Ca4ErAl2Sb5 (Cc) by ML-r2SCAN+rVV10 => effective mass of holes 0.47 mₑ
BaNi2O3 (Immm) by ML-r2SCAN+U => effective mass of holes 1.33 mₑ
C14H13N3O8 (P-1) by ML-r2SCAN+rVV10 => effective mass of holes 11.9 mₑ
Cd3GeO6 (P2_1/c) by ML-DFT-r2SCAN => effective mass of holes 3.7 mₑ
HgCd2Te2Se (Cmc2_1) by ML-HSE06 with spin-orbit coupling where it matters, averaged at 300 K, over all directions => average hole effective mass (HSE06) 0.64 mₑ
In2Ga3CuSe8 (C2) by ML-DFT-r2SCAN => effective mass of holes 1.10 mₑ
Rb2LiAmBr6 (Fm-3m) by ML-r2SCAN+rVV10 => effective mass of holes 3.3 mₑ
MgHgZn2S4 (I-42m) by ML-r2SCAN+rVV10 => effective mass of holes 0.97 mₑ
Tl3BiS3 (P21/m) by ML-r2SCAN+rVV10 => effective mass of holes 0.41 mₑ
FePtCl6 (C2/c) by ML-r2SCAN+U+rVV10 => effective mass of holes 14.7 mₑ
CdTe4W6Se9 (C2/m) by ML-r2SCAN+rVV10 => effective mass of holes 0.96 mₑ
AgGeTiO6 (P6_3mc) by ML-r2SCAN+U => effective mass of holes 2.67 mₑ
LiGdP4O12 (C2/c) by ML-DFT-r2SCAN => effective mass of holes 16.1 mₑ
TlSbS2 (R-3m) by ML-r2SCAN+rVV10 => effective mass of holes 0.223 mₑ
Na4Sc3FeO8 (R-3m) by ML-r2SCAN+U => effective mass of holes 2.97 mₑ
Sr5V6In6Ge3O32 (P21/c) by ML-DFT-r2SCAN => effective mass of holes 16.9 mₑ
Rb2UNb2W2O15 (R3) by ML-DFT-r2SCAN => effective mass of holes 4.6 mₑ
AsPH6C10Br4O2 (P-1) by ML-r2SCAN+rVV10 => effective mass of holes 5.5 mₑ
B12F24N6O6S4 (P-1) by ML-r2SCAN+rVV10 => effective mass of holes 18.4 mₑ
Ta5Hg2Bi3O19 (P3_1) by ML-DFT-r2SCAN => effective mass of holes 4.4 mₑ
Rb2Hf3OF12 (R-3m) by ML-DFT-r2SCAN => effective mass of holes 22.6 mₑ
PrScSiO5 (C2/c) by ML-DFT-r2SCAN => effective mass of holes 2.29 mₑ
C6H6O2S (P2_1/c) by ML-r2SCAN+rVV10 => effective mass of holes 5.4 mₑ
RbNbOBr4 (C2) by ML-r2SCAN+rVV10 => effective mass of holes 2.36 mₑ
ZnAl2SeS3 (P1) by ML-DFT-r2SCAN => effective mass of holes 1.39 mₑ
Sr3H2Pd2F16 (P21/m) by ML-DFT-r2SCAN => effective mass of holes 14.5 mₑ
Nb4Al3FeO16 (Pm) by ML-r2SCAN+U => effective mass of holes 5.2 mₑ
NaLaSeS (R3m) by ML-r2SCAN+rVV10 => effective mass of holes 1.58 mₑ
HfAlO3 (P-1) by ML-r2SCAN+U => effective mass of holes 1.37 mₑ
In2ClF (Pmc2_1) by ML-r2SCAN+rVV10 => effective mass of holes 0.50 mₑ
LaMg3P3 (R-3) by ML-r2SCAN+rVV10 => effective mass of holes 0.75 mₑ
Hg7Cd16IrSe16S8 (Ccce) by ML-DFT-r2SCAN => effective mass of holes 2.30 mₑ